Properties predicted by machine learning for known or invented materials.

With ML-r²SCAN, we obtain for the (110) surface of Mn4Al2BIr (Pbam) an azimuthally averaged tensile surface stress of 1.31 N/m. With ML-r²SCAN, we obtain for the (102) surface of Co3ZnAl2 (P4/mmm) an azimuthally averaged tensile surface stress of 1.61 N/m. With ML-r²SCAN, we obtain for the (111) surface of Sr3Ag2Sn2RuO9 (Fm-3m) an azimuthally averaged tensile surface stress of 0.60 N/m. Calculations on the (100) Cs2KRhH6 surface (Fm-3m) with ML-r²SCAN yield an azimuthally averaged tensile surface stress of 0.38 N/m. Calculations on the (001) surface of Sr2Ge (Pnma) with ML-r²SCAN yield an azimuthally averaged tensile surface stress of 0.24 N/m. With ML-r²SCAN, we obtain for the (11-1) SiAgSn3RhSe10 surface (P21/c) an azimuthally averaged tensile surface stress of 0.34 N/m. With ML-r²SCAN, we obtain for the (110) Ba2BiVO6 surface (Cmc21) an azimuthally averaged tensile surface stress of 0.21 N/m. With ML-r²SCAN, we obtain for the (10-10) surface of K8Sb2Se (P3m1) an azimuthally averaged tensile surface stress of 0.20 N/m. Calculations on the (010) surface of CsLiCdP2O7 (Pmc21) with ML-r²SCAN yield an azimuthally averaged tensile surface stress of 0.22 N/m. With ML-r²SCAN, we obtain for the (100) BaCo2As2 surface (P21/c) an azimuthally averaged tensile surface stress of 0.32 N/m. With ML-r2SCAN+rVV10, we obtain for the (001) BaCdS2 surface (Pnma) an azimuthally averaged tensile surface stress of -0.23 N/m. Calculations on the (110) CoGa surface (Pm-3m) with ML-r²SCAN yield an azimuthally averaged tensile surface stress of 3.43 N/m. With ML-r²SCAN, we obtain for the (011) surface of NiIn3 (Pnma) an azimuthally averaged tensile surface stress of 0.88 N/m. With ML-r²SCAN, we obtain for the (100) BaSb2Nb2O9 surface (Cmc21) an azimuthally averaged tensile surface stress of -0.19 N/m. With ML-r²SCAN, we obtain for the (100) Zr2Fe3 surface (I-43d) an azimuthally averaged tensile surface stress of 1.48 N/m. Calculations on the (010) surface of Ba2AcAg5S6 (C2/m) with ML-r²SCAN yield an azimuthally averaged tensile surface stress of 0.15 N/m.